Surrogate-model predictions for real and hypothetical materials (not calculations).

Pb2 Se4 Si1 (space group P2$_1$/c, no. 14) | ML-HSE06+D3 | energy of formation: -0.57 eV per atom